These calculated values have been blurred a little, so none is exact

wurtzite GaN, first-neighbour pair formed by P at a site normally held by N and Be at an interstitial site
functional: approximate HSE06
remark: the host may rearrange around P_N–Be_i(0)
binding energy, neutral complex from neutral partners: 0.05 eV

2H-AlN, nearest-neighbor pair of Zr replacing an Al atom and Mg in place of one Al atom
functional: approximate HSE06
association energy for Mg_Al(-1) + Zr_Al(+1) → Mg_Al–Zr_Al(0): 0.7 eV

4H-SiC, substitutional Ga on the Si site as a nearest neighbour of the Ga_Si substitutional defect
functional: approximate HSE06
fixed-charge binding energy (q = -1): 0.19 eV

β-Ga2O3, S_O substitutional defect with Si occupying one Ga site as its nearest neighbour
functional: approximate HSE06
complex binding energy for total charge +3: -1.31 eV

monoclinic ZrO2 [P21/c], complex of substitutional hafnium on the zirconium sublattice and a lanthanum atom occupying a zirconium site
functional: approximate HSE06
transition level above valence band (0/-1): 0.36 eV

bixbyite In2O3, fluorine in place of one oxygen atom paired with zinc at an indium site
functional: approximate HSE06
binding energy (positive if they attract) (between neutral defects): 2.09 eV

zinc-blende GaSb, Al_Ga-V_Ga pair, q = -3
functional: approximate r2SCAN
migration barrier (in all three dimensions): 1.97 eV

zinc-blende CdTe, vacancy of Cd next to a vacancy of Cd
functional: approximate HSE06
remark: v_Cd–v_Cd(0) can rearrange into a lower defect; the host may rearrange around v_Cd–v_Cd(0); v_Cd–v_Cd can rearrange into a lower defect
transition level above valence band (0/-2): 1.11 eV

alpha-quartz SiO2 [P3221], S on O's site next to a vacancy of O
functional: approximate HSE06
charge-conserving binding energy for S_O(0) + v_O(0) → S_O–v_O(0): 0.31 eV

diamond cubic Si, Te occupying one Si site and an extra O atom between lattice sites on neighbouring sites
functional: approximate HSE06
position of the +2/+1 level above the VBM: 0.98 eV

monoclinic HfO2 [P21/c], Y_Hf-Li_i pair
functional: approximate HSE06
neutral-state association energy: 4.66 eV

α-Al2O3 [R-3c], N_O-Zr_Al pair
functional: approximate HSE06
remark: N_O–Zr_Al(+4) may not be converged; the host may rearrange around N_O–Zr_Al(+4)
+4/+2 transition level relative to the CBM (downward): 6.86 eV

rhombohedral LaAlO3 [R-3c], substitutional N on the O site with the Al monovacancy as its nearest neighbour
functional: approximate HSE06
binding energy (positive if they attract) (N_O(0) + v_Al(-3) → N_O–v_Al(-3)): -0.02 eV

wurtzite BeO, Be vacancy next to a vacant O site
functional: approximate HSE06
stabilization energy of the pair in v_Be(-2) + v_O(+2) → v_Be–v_O(0): 3.6 eV

Si2N2O [Cmc21], C_N-V_O pair
functional: approximate HSE06
remark: at or just beyond a band edge in HSE06
location of ε(-2/-3) above the valence band edge: 6.58 eV

bulk 2H-WSe2, N_Se substitution next to a Ta_W substitution
functional: approximate HSE06
binding energy (positive if they attract) (between neutral defects): 0.75 eV

rutile TiO2, F in place of one O atom paired with a F atom occupying an O site
functional: approximate HSE06
remark: sensitive to the host's soft mode
binding energy associated with F_O(+1) + F_O(+1) → F_O–F_O(+2): 0.11 eV

BAs, interstitially diffusing Si with charge +2, zinc-blende
functional: approximate r2SCAN
remark: In r2SCAN a form with the displaced host atom further from the guest, or the host further rearranged, lies up to 0.8 eV below the lowest compact form
migration enthalpy (in all three dimensions): 1.75 eV

ZnSe [F-43m], interstitially diffusing N, q = +1, zinc-blende, unpaired electrons: 2
functional: approximate HSE06
remark: If the spin changes on the way, to 0 unpaired electrons, the barrier in r2SCAN could be as low as 0.99 eV; If the spin changes on the way, to 0 unpaired electrons, the barrier in HSE06 could be as low as 1.06 eV; In r2SCAN, in the smaller cell, this record's own spin lies at only 0.99 eV at the highest saddle of the path with 0 unpaired electrons
migration barrier (in all three dimensions): 1.6 eV

GaAs [F-43m], migration of interstitial bromine, zinc-blende, charge -1
functional: approximate r2SCAN
diffusion barrier (in all three dimensions): 0.71 eV

HfZrO4 [Pc], Sr on Hf's site, an ordered alloy
functional: approximate HSE06
remark: the host may rearrange around Sr_Hf(+2); the host may rearrange around Sr_Hf(+1)
ε(+2/+1) referenced to the valence band edge: 0.68 eV

ceria (CeO2) [Fm-3m], complex of an empty O lattice site and a single Sc atom replacing Ce at nearest-neighbour separation
functional: approximate HSE06
remark: a lower state of Sc_Ce–v_O(0) may be missing
+1/0 charge-state transition energy above the VBM: 2.81 eV

InGaZnO4 [P2/m], interstitial S atoms in the 0 charge state, ordered crystalline
functional: approximate r2SCAN
long-range migration barrier (along [0 1 0]): 0.71 eV

rock-salt MgO, substitutional Sc on the Mg site and the B_Mg substitutional defect on neighbouring sites
functional: approximate HSE06
binding energy for all-neutral constituents: 1.18 eV